Surrogate-model predictions

Q: What does ML-estimated r2SCAN+rVV10 give for Zr3Te(100) (I-4) covered by Nb4AlC3(0001) (P63/mmc)?
A: The interfacial work of separation is 3.1 J/m^2.

Q: What does ML-estimated r2SCAN+rVV10 give for Hf(0001) (P63/mmc) covered by Ta(100) (Im-3m)?
A: The interfacial work of separation is 4.1 J/m^2.

Task: estimate the ML-estimated r2SCAN+rVV10 result for NbC(100) (Fm-3m) covered by Ni3Sn4(100) (C2/m).
Answer: interfacial work of separation 2.6 J/m^2

Q: What does ML-estimated r2SCAN+rVV10 give for CeO2(111) (Fm-3m) covered by CuInS2(101) (I-42d)?
A: The interfacial work of separation is 0.7 J/m^2.

Task: estimate the ML-estimated r2SCAN+rVV10 result for PbTiO3(100) (P4mm) covered by V3B2(201) (P4/mbm) (remark: this method failed a lab check: work of separation).
Answer: interfacial work of separation 2.4 J/m^2

Q: What does ML-estimated r2SCAN+rVV10 give for Sr2NI(11-20) (R-3m) covered by Mo(100) (Im-3m) (remark: this method failed a lab check: work of separation)?
A: The interfacial work of separation is 1.5 J/m^2.

Task: estimate the ML-estimated r2SCAN+rVV10 result for ZrO2(110) (P21/c) covered by V(100) (Im-3m) (remark: this method failed a lab check: work of separation).
Answer: interfacial work of separation 2.2 J/m^2

Task: estimate the ML-estimated r2SCAN+rVV10 result for P6/mmm SrPd5(0001) on I4/mcm CuAl2(110).
Answer: interfacial work of separation 4.2 J/m^2

Q: What does ML-estimated r2SCAN+rVV10 give for Ba3Nb2O8(0001) (R-3m) covered by LaPb3(111) (Pm-3m) (remark: this method failed a lab check: work of separation)?
A: The interfacial work of separation is 0.5 J/m^2.

Task: estimate the ML-estimated r2SCAN+rVV10 result for HfIr3(100) (Pm-3m) covered by TaN(100) (Fm-3m).
Answer: interfacial work of separation 4.6 J/m^2

Task: estimate the ML-estimated r2SCAN+rVV10 result for Cd(0001) on La2SiO5(−101) (X1 oxyorthosilicate structure) (remark: this method failed a lab check: a work of adhesion's change between two substrates).
Answer: interfacial work of separation 0.5 J/m^2

Task: estimate the ML-estimated r2SCAN+rVV10 result for Ba2Bi2O5(10-1) (P21/c) covered by Co2MnSn(111) (Fm-3m) (remark: this method failed a lab check: work of separation).
Answer: interfacial work of separation 1.7 J/m^2

Q: What does ML-estimated r2SCAN+rVV10 give for Na2Se(110) (Fm-3m) covered by Ir(100) (Fm-3m) (remark: this method failed a lab check: work of separation)?
A: The interfacial work of separation is 1.4 J/m^2.

Task: estimate the ML-estimated r2SCAN+rVV10 result for Ta4N5(100) (I4/m) covered by YSi(001) (Cmcm).
Answer: interfacial work of separation 2.2 J/m^2

Q: What does ML-estimated r2SCAN+rVV10 give for Immm Nb3B4(101) on I4/mmm La2BiO2(101)?
A: The interfacial work of separation is 2.1 J/m^2.

Q: What does ML-estimated r2SCAN+rVV10 give for KLaTe2(01-12) (R-3m) covered by AlF3(0001) (R-3c)?
A: The interfacial work of separation is 1 J/m^2.